Calculated results with some random noise added

rutile TiO2, diffusing Pd interstitials [+2] by approximate r2SCAN -> migration barrier (along [0 0 1]) 0.79 eV
C [Fd-3m], P_C-P_C complex by approximate HSE06 (remark: P_C–P_C(-2) has rearranged away from the named sites; the host may rearrange around P_C–P_C(-2)) -> binding energy of the pair in charge state -2 3.56 eV